# Approximate values from a learned model for real and hypothetical materials (not calculations)

With ML-r²SCAN, we obtain for triclinic As1 H1 O5 Sb1 (P-1) a bulk elastic modulus of 47.8 GPa.
With ML-PBEsol, we obtain for Be3Al9Ru (P1) a bulk elastic modulus of 106 GPa.
Calculations on Ti2CrIr2CuRh2 (P-4m2) with ML-r²SCAN yield a bulk elastic modulus of 232 GPa.
With ML-r²SCAN, we obtain for cubic Ge1 Ru3 (Fm-3m) a bulk elastic modulus of 284 GPa.